These calculated values have been blurred a little, so none is exact

| crystal | case | functional | binding energy (positive if they attract) (v_W(-2) + H_i(0) → v_W–H_i(-2)) [eV] |
|---|---|---|---|
| 2H-tungsten diselenide | vacancy–H complex (V_{W}–H_{i}) | approximate HSE06 | 1.84 |